A fitted model's guesses (not calculations).

When the antimonene monolayer/AuAl2 (111) interface is calculated with ML-r²SCAN+rVV10 with HSE06 band edges (remark: this method failed a lab check), the Schottky barrier to the conduction band is 0.73 eV. When the SnS monolayer/NbSe2 interface is calculated with ML-r²SCAN+rVV10 with HSE06 band edges (remark: this method failed a lab check), the Schottky barrier to the conduction band is 1.87 eV. When monolayer MoTe2 on Ga(010) is calculated with ML-r²SCAN+rVV10 with HSE06 band edges (remark: this method failed a lab check), the Schottky barrier to the conduction band is 0.55 eV. We ran ML-r²SCAN+rVV10 with HSE06 band edges on monolayer PtS2 on Sb(01-12) (remark: this method failed a lab check) and found that its Schottky barrier to the conduction band is 0.62 eV. We ran ML-r²SCAN+rVV10 with HSE06 band edges on the HfS2 monolayer/Ti (0001) interface (remark: this method failed a lab check) and found that its Schottky barrier to the conduction band is 0.56 eV. When the phosphorene monolayer/Rh (110) interface is calculated with ML-r²SCAN+rVV10 with HSE06 band edges (remark: this method failed a lab check), the Schottky barrier to the conduction band is 0.62 eV. When the ZrS2 monolayer/HfSiS interface is calculated with ML-r²SCAN+rVV10 with HSE06 band edges (remark: this method failed a lab check), the Schottky barrier to the conduction band is 0.26 eV. When monolayer WSi2N4 on Cu(111) is calculated with ML-r²SCAN+rVV10 with HSE06 band edges (remark: this method failed a lab check), the Schottky barrier to the conduction band is 1.23 eV. We ran ML-r²SCAN+rVV10 with HSE06 band edges on the GaSe monolayer/graphite interface (remark: this method failed a lab check) and found that its Schottky barrier to the conduction band is 1.20 eV. We ran ML-r²SCAN+rVV10 with HSE06 band edges on monolayer MoSe2 on Sc(10-10) (remark: this method failed a lab check) and found that its Schottky barrier to the conduction band is 0.95 eV. We ran ML-r²SCAN+rVV10 with HSE06 band edges on the MoSe2 monolayer/NiSi2 (111) interface (remark: this method failed a lab check) and found that its Schottky barrier to the conduction band is 0.70 eV. We ran ML-r²SCAN+rVV10 with HSE06 band edges on the ZrS2 monolayer/Rh (100) interface (remark: this method failed a lab check) and found that its Schottky barrier to the conduction band is 0.68 eV.